Estimates, from a fitted model

# ML-estimated bulk modulus B [gigapascals]; ML-estimated formation enthalpy [eV/atom]
Ta<sub>0.28</sub>Mo<sub>0.72</sub>B [#63], 301, -0.63
Mn<sub>0.2</sub>Cd<sub>1.8</sub>Os<sub>2</sub>O<sub>7</sub>, 178, -1.3
Mn<sub>3</sub>BeNb<sub>2</sub>S<sub>9</sub>, 62, -1.1
Ba0.42Ge6.47Sb5.53Pt4, 109, -0.42
NRe, 336, -0.07
LiFeTi<sub>2</sub>O<sub>6</sub> [#15], 158, -2.8
Fe<sub>23</sub>Co<sub>6</sub>, 162, -0.04
Ti<sub>5</sub>Si<sub>2.5</sub>Al<sub>0.5</sub>, 136, -0.74